Estimates, from a fitted model

For each compound: ML-estimated polycrystalline shear modulus [gigapascals]; ML-estimated total thermal conductivity [W/(m K)]
PdNiSc2F12 | 25.4 2.7
LaAlMn0.02Fe3.98 | 42.3 9
TaBAl | 138 36
Zr3Si0.5Ge0.5C2 | 118 22
TiSr2CO6 | 60 3.3
Nb4Ag0.19Au0.01SiAs2 | 91 9
PtAlV2 | 87 16
MgNi2.96Co0.04C0.968 | 58 11